Crystal, Symmetry, Case, Functional, Remark, Result
tetragonal silicon ditelluride (SiTe2), I-42d, (112) facet, ML-DFT (r2SCAN), -, surface energy per unit area 0.4 J/m^2
orthorhombic Ba2SrO3, Immm, "Li_Sr center, growth conditions giving the lowest defect formation energy", ML-r2SCAN with HSE06 band edges, further charges may be stable, energy of defect formation with the Fermi level at the gap centre 0.4 eV
amorphous Si0.87Sc0.13O1.178N0.505, -, -, ML-DFT (r2SCAN), a learned potential made the glass, energy of formation per atom -2.4 eV per atom
amorphous As18Ge6S68Te8, -, -, ML-DFT (r2SCAN), a learned potential made the glass, dielectric constant κ (static) 8
GaAs0.1875P0.25Sb0.5625–Mg0.6875Zn0.3125Se heterointerface on In0.25Ga0.75As(001), -, -, ML-HSE06 + spin-orbit coupling, this method failed a lab check, conduction band step from GaAs0.1875P0.25Sb0.5625 to Zn0.3125Mg0.6875Se 0.0 eV
triclinic SrNbO4, P-1, (01-1) facet, ML-DFT (r2SCAN), -, surface energy per unit area 0.7 J/m^2
a-Sc0.8Ba0.2O1.4 on GaAs, -, -, ML-r2SCAN with hybrid band edges, a learned potential made the glass; this method failed a lab check, conduction-edge offset (Sc0.8Ba0.2O1.4 relative to GaAs) 2.0 eV
Zn2Si2SbAs3, C2, "interstitial H, in the growth that favours it most", ML-r2SCAN with HSE06 band edges, further charges may be stable, energy of defect formation with the Fermi level at the gap centre 1.7 eV
Li2In4AlP3Se4, Cmc21, -, ML-r2SCAN+rVV10, -, modulus of rigidity 21 GPa
cubic Sr3PN, Pm-3m, -, ML-r2SCAN and r2SCAN+rVV10, -, low-frequency dielectric constant 58
alpha-germanium nitride, -, N_Ge center, ML-hybrid DFT (HSE06), further charges may be stable, trap level E_t − E_v (+/0) 0.9 eV
LaGa2 contact to AlN (10-10), -, -, ML-r2SCAN with HSE06 band edges, this method failed a lab check, Schottky barrier to the conduction band 2.5 eV
amorphous Ti46Si23Bi19Nb12 oxide, -, -, ML-r2SCAN+rVV10, a learned potential made the glass, ΔE_form -2.9 eV per atom
cubic LiPtAl2, Fm-3m, -, ML-DFT (r2SCAN), -, modulus of rigidity 73 GPa
Pb(001) on SnO2(110) (rutile structure), -, -, ML-r2SCAN+rVV10, this method failed a lab check, interface separation energy 1.1 J/m^2
rhombohedral Ga6SeO12, R-3, (01-12) facet, ML-DFT (r2SCAN), -, ionization potential 7.4 eV
BGO (Ge3Bi4O12), -, -, ML-DFT (r2SCAN), -, low-frequency dielectric constant 15
MgPtIn, Pm, (001) surface, ML-DFT (r2SCAN), -, electron work function 3.9 eV
Ga0.125In0.875As–AlSb0.75As0.25 heterointerface on InP(110), -, -, ML-HSE06 + spin-orbit coupling, this method failed a lab check, conduction band step from In0.875Ga0.125As to AlAs0.25Sb0.75 0.8 eV
hexagonal magnesium selenide (MgSe), P6_222, -, ML-r2SCAN+rVV10, -, "isotope-pure κ_ph at T = 300 K, averaged over directions (BTE, r2SCAN) 6 W/(m K)"
cubic tungsten (W), Pm-3n, magnesium dissolved at low concentration, ML-DFT (r2SCAN), -, solution energy E_sol (elemental solute reference) 1.4 eV
triclinic Gd8Al7SbO24, P-1, -, ML-DFT (r2SCAN), -, predicted energy band gap 2.9 eV
monoclinic KBa4Ta4GaTe2O22, Cm, -, ML-DFT (r2SCAN), -, modulus of rigidity 66 GPa
tetragonal U2ZnIn8, P4/mmm, -, ML-DFT (r2SCAN), -, modulus of rigidity 31 GPa